Surrogate-model predictions

- iridium(100) on CaAgP(10-10): estimated r2SCAN+rVV10 (remark: this method failed a lab check: work of separation) work of separation 3.64 J/m²
- ruthenium aluminide (100) on Ru5Si3(010): estimated r2SCAN+rVV10 work of separation 5.17 J/m²
- barium fluoride (111) on thulium oxysulfide (0001): estimated r2SCAN+rVV10 work of separation 0.62 J/m²
- zirconium carbide (100) on KLaTe2(10-14): estimated r2SCAN+rVV10 (remark: this method failed a lab check: work of separation) work of separation 0.6 J/m²
- trinickel diselenide (10-11) on lanthanum oxybromide (001): estimated r2SCAN+rVV10 (remark: this method failed a lab check: work of separation) work of separation 0.61 J/m²
- Ru2B3(10-12) on hexagonal niobium nitride (10-10): estimated r2SCAN+rVV10 work of separation 3.01 J/m²
- yttrium orthoaluminate (110) on zinc metatitanate (0001): estimated r2SCAN+rVV10 work of separation 1.83 J/m²
- I4/mcm Nb5Ge3(101) on P63mc ZnO(11-20): estimated r2SCAN+rVV10 (remark: this method failed a lab check: work of separation) work of separation 2.37 J/m²
- gadolinium niobate (110) on Ca2ZnN2(110): estimated r2SCAN+rVV10 work of separation 1.37 J/m²
- TaNi2(001) on BaMg2Bi2(0001): estimated r2SCAN+rVV10 (remark: this method failed a lab check: work of separation) work of separation 2.03 J/m²
- ditantalum silicide (211) on chromium(110): estimated r2SCAN+rVV10 work of separation 4.33 J/m²
- sodium(100) on dinickel germanide (100): estimated r2SCAN+rVV10 work of separation 1.37 J/m²
- sodium(100) on platinum silicide (011): estimated r2SCAN+rVV10 work of separation 1.55 J/m²
- ThRh3(111) on TbHg(110): estimated r2SCAN+rVV10 work of separation 3.11 J/m²
- Cmcm ZrSi(001) on I4/mcm Mo5Ge3(101): estimated r2SCAN+rVV10 work of separation 4.12 J/m²
- Ni3Sn4(100) on Ta4AlC3(0001): estimated r2SCAN+rVV10 work of separation 3.6 J/m²
- Ge4As2Te7(0001) on magnesium silicide (111): estimated r2SCAN+rVV10 work of separation 0.47 J/m²
- hexagonal cobalt(10-10) on monoclinic hafnium oxide (10-1): estimated r2SCAN+rVV10 (remark: this method failed a lab check: work of separation) work of separation 1.72 J/m²
- I-42m Cu2CdSiTe4(001) on Im-3 IrAs3(100): estimated r2SCAN+rVV10 work of separation 0.66 J/m²
- Fm-3m Ir2P(100) on P4/nmm ZrS(001): estimated r2SCAN+rVV10 work of separation 2.76 J/m²
- LaNi2(111) on yttrium diboride (10-11): estimated r2SCAN+rVV10 work of separation 2.22 J/m²
- R-3m Cs2O(10-14) on P4/nmm BaHBr(001): estimated r2SCAN+rVV10 work of separation 0.24 J/m²
- P-6m2 WN(10-12) on Pnma Cr3C2(100): estimated r2SCAN+rVV10 work of separation 6.33 J/m²
- CaZn2P2(0001) on ruthenium monosilicide (100): estimated r2SCAN+rVV10 work of separation 1.96 J/m²
- technetium(10-10) on MgAu(110): estimated r2SCAN+rVV10 work of separation 3.08 J/m²
- niobium(110) in contact with Si-terminated pentamolybdenum trisilicide (110): estimated r2SCAN+rVV10 (remark: this method has passed no lab check, and failed one on pairs that react) work of separation 4.24 J/m²
- Co2FeGa(111) on gallium arsenide (111)A: estimated r2SCAN+rVV10 (remark: this method failed a lab check: work of separation) work of separation 2.93 J/m²
- holmium(0001) on YZn(100): estimated r2SCAN+rVV10 work of separation 2.72 J/m²
- HoRh(110) on tantalum dioxide (110): estimated r2SCAN+rVV10 work of separation 2.4 J/m²
- zirconium disulfide (0001) on germanium monosulfide (100): estimated r2SCAN+rVV10 work of separation 0.33 J/m²
- titanium diboride (10-11) on YPt3(110): estimated r2SCAN+rVV10 work of separation 4.25 J/m²
- tantalum nitride (10-11) (P-62m) on Ti5Te4(110): estimated r2SCAN+rVV10 work of separation 1.45 J/m²